ML estimates for known or invented materials (not simulated directly).

With ML-r2SCAN meta-GGA, we obtain for Mg₂RuIn [Imm2] a predicted energy gap of 0.00 eV. With ML-HSE06 hybrid DFT, we obtain for a Si dopant on a Ga site in AgZn₃GaS₅ [P1] (remark: further charges may be stable) a transition level ε(+/0) measured from the VBM of 2.84 eV. With ML-HSE06 hybrid DFT, we obtain for RbGa₃F₈ [Pnnm] a predicted energy gap of 5.39 eV. With ML-HSE06 hybrid DFT, we obtain for a Hf monovacancy in Lu₂Hf₂O₇ [C2/m] (remark: further charges may be stable) a transition level ε(0/-) measured from the VBM of 2.26 eV. Calculations on the (010) surface of Sr2La3Te6 [C2/m] with ML-r2SCAN+rVV10 yield a work function Φ of 3.12 eV. With ML-r2SCAN+rVV10, we obtain for amorphous Y41Zn37Fe22 oxide (remark: a learned potential made the glass) an E of 100 GPa. With ML-r2SCAN meta-GGA, we obtain for the (101̄) surface plane of Mo₃Co₃C₄ [C2/m] a work function Φ of 4.38 eV. With ML-r2SCAN+rVV10, we obtain for Y₂Zr₄TiSn₂O₁₅ [P1̄] a mh* of 2.25 m0. With ML-DFT (PBEsol), we obtain for the (101̄0) surface plane of CuAlSi [P6₃/mmc] a work function Φ of 4.45 eV. Calculations on AuMo₆Te₆ [C2] with ML-r2SCAN meta-GGA yield a bulk resistivity at room temperature of 214 μΩ cm. With ML-HSE06 hybrid DFT, we obtain for Sr₂Ag₂GeW₄O₁₈ [P1̄] a predicted energy gap of 1.65 eV. Calculations on a dilute Te solute in Cu [Fm-3m] with ML-r2SCAN meta-GGA yield an enthalpy of dissolution of the solute from its elemental form of 1.29 eV. Calculations on Zr₀.₅La₀.₅O₀.₃₉N₀.₉₁ on a GaN substrate with ML-r2SCAN with hybrid band edges (remark: a learned potential made the glass; this method failed a lab check) yield an Ec(Zr₀.₅La₀.₅O₀.₃₉N₀.₉₁) - Ec(GaN) of 0.42 eV. With ML-r2SCAN meta-GGA, we obtain for the (116) surface of MgSiSb2 [I-42d] a surface energy of 0.60 J m-2. With ML-r2SCAN+rVV10, we obtain for N6H12Ga4O18P6 [P-1] a mh* of 10.8 m0. Calculations on TiWN₃ [Pnma] with ML-r2SCAN meta-GGA yield a bulk resistivity at room temperature of 74 μΩ cm. With ML-r2SCAN with HSE06 band edges, we obtain for the BaGe₆/O-terminated diamond(111) interface (remark: this method failed a lab check) an electron injection barrier of 3.96 eV. Calculations on YAl₅W₂N₁₀ [C222₁] with ML-HSE06 hybrid DFT yield a predicted energy gap of 2.89 eV. Calculations on a-(Ta₂O₅)₀.₅₉(Lu₂O₃)₀.₂₅(Al₂O₃)₀.₁₆ with ML-r2SCAN with HSE06's shift (remark: a learned potential made the glass; this method failed a lab check) yield a predicted Tauc bandgap Eg of 4.85 eV. Calculations on the (001) surface of IrI2Br [C2/m] with ML-r2SCAN meta-GGA yield an E_ads of OH (r2SCAN) of 1.64 eV. With ML-r2SCAN+U, we obtain for BaZnCoF₇ [P2₁2₁2₁] a K0 of 63 GPa. Calculations on the CdS₁₋ₓTeₓ (x = 0.25)/AlSb heterojunction on a (110) InAs substrate with ML-HSE06 + spin-orbit coupling (remark: this method failed a lab check) yield an Ev(CdS₀.₇₅Te₀.₂₅) - Ev(AlSb) of -1.16 eV. With ML-r2SCAN with HSE06 band edges, we obtain for a K monovacancy in KAl₇Si₂F₃₀ [C2/c] (defect formation energy minimized over growth conditions) (remark: further charges may be stable) a formation energy (EF = Eg/2) of -1.01 eV. With ML-r2SCAN meta-GGA, we obtain for the AuIn₂/4H-SiC(0001̄) interface an interface energy of 1.90 J m-2.